These calculated values have been blurred a little, so none is exact

Compound; Symmetry; Case; Functional; Remark; Result
zincblende cadmium(II) telluride; -; vacancy-mediated Al diffusion on the Cd sublattice, singly negative; approximate DFT-r2SCAN; -; migration barrier (in all three dimensions) 1.63 eV
diamond cubic elemental silicon; Fd-3m; vanadium interstitial; approximate DFT-HSE06; -; transition level above valence band (+1/0) 0.75 eV
NiSi2; Fm-3m; Ru migration by the vacancy mechanism, fluorite-type, on Ni's site, paired with a vacancy of Ni; approximate DFT-r2SCAN; "The final single points moved r2SCAN's barrier by +0.33 eV, so it depends on the k-points, or on which electronic state a run finds; In r2SCAN the search met a form with two or more host atoms on other elements' sites, 2.3 eV under the path's top; The r2SCAN search in 96 sites also met a path whose top is at only about 3.0 eV"; migration barrier (in all three dimensions) 3.98 eV
monoclinic hafnium dioxide; -; substitutional Ti impurity at the Hf site adjacent to the F interstitial; approximate DFT-HSE06; Ti_Hf–F_i can rearrange into a lower defect; transition level below conduction band (-1/-2) 1.1 eV
zincblende boron nitride; -; Mg interstitial migration, doubly positive; approximate DFT-HSE06; -; migration barrier (in all three dimensions) 1 eV
ordered crystalline indium gallium zinc oxide; -; He interstitial migration, net charge 0; approximate DFT-HSE06; -; migration barrier (along [0 1 0]) 1.43 eV
θ-aluminium oxide; C2/m; substitutional Mg impurity at the Al site adjacent to an Al vacancy defect; approximate DFT-HSE06; "the host may rearrange around Mg_Al–v_Al(+1); Mg_Al–v_Al can rearrange into a lower defect"; transition level above valence band (+1/-1) 1.37 eV
HfZrO4 (hafnium zirconate); Pc; substitutional La impurity at the Hf site adjacent to a substitutional Ta impurity at the Hf site, an ordered alloy; approximate DFT-HSE06; -; binding energy (positive if they attract) (La_Hf(0) + Ta_Hf(+1) → La_Hf–Ta_Hf(+1)) 0.25 eV
bcc wolfram; -; vacancy-mediated Ge diffusion on the W sublattice; approximate DFT-r2SCAN; -; migration barrier (in all three dimensions) 2.62 eV
bixbyite In2O3; Ia-3; In vacancy; approximate DFT-HSE06; "v_In(+2) can rearrange into a lower defect; the host may rearrange around v_In(+2); the host may rearrange around v_In(+1)"; transition level above valence band (+2/+1) 0.73 eV
wurtzite aluminium nitride; -; substitutional Ca impurity at the Al site adjacent to a substitutional Zr impurity at the Al site; approximate DFT-HSE06; -; transition level below conduction band (+1/0) 5.02 eV
α-quartz germanium oxide; -; Ti interstitial migration, net charge +4; approximate DFT-r2SCAN; -; migration barrier (along [0 0 1]) 1.46 eV
garnet Y3Al5O12; -; Ta interstitial migration, doubly positive, unpaired electrons: 1; approximate DFT-r2SCAN; By the program's test, r2SCAN's top is a crossing of two electronic states, and not a smooth saddle; migration barrier (in all three dimensions) 1.82 eV
hexagonal lanthanum(III) oxide; P-3m1; substitutional Al impurity at the La site adjacent to a La vacancy defect; approximate DFT-HSE06; "the host may rearrange around Al_La–v_La(-1); Al_La–v_La can rearrange into a lower defect"; transition level above valence band (-1/-3) 1.61 eV
C; Fd-3m; Mg on C's site next to Si on C's site; approximate DFT-HSE06; -; binding energy (positive if they attract) (Mg_C(-2) + Si_C(0) → Mg_C–Si_C(-2)) -1.49 eV
cuprite dicopper oxide; -; Fe interstitial migration, singly positive, unpaired electrons: 3; approximate DFT-r2SCAN; "The search reached its limit of time before it had tried every likely hop, so a lower path is likelier than usual; The lowest form's or the saddle's largest moves, in the smaller cell and then in HSE06, add up to over 0.8 Å, so HSE06's value is less sure"; migration barrier (in all three dimensions) 0.47 eV